Formula, Space group, Theory, Result
1L-PbI2 on a RhTe2 electrode, -, ML-r2SCAN+rVV10, work of adhesion W_adh for rigid separation 0.2 J m⁻²
La2TeO6, "R3, rhombohedral", ML-HSE, electronic dielectric constant 3.7
Al alloyed with Fe (T = 700 K), -, ML-r²SCAN, free energy of solute segregation to grain boundaries -0.3 eV
Mo2Ga2Zn6MgO16, "Fd-3m, cubic", "ML-HSE06 with spin-orbit coupling where it matters, over all directions", m_e* 1.3 m_e
monolayer WSSe (S side down) on Sn(100), -, ML-r2SCAN+rVV10, work of adhesion W_adh for rigid separation 0.4 J m⁻²
Al-Si-Y-Ta-O glass (cation ratio Al:Si:Y:Ta = 56:21:12:11), -, an ML model of a learned potential, density (d) 3.7 g/cm^3
Cs6PbS4, P63mc, ML-r2SCAN+rVV10, m_e* 1.3 m_e
Ru alloyed with I (T = 400 K), -, ML-r²SCAN, free energy of solute segregation to grain boundaries -1.5 eV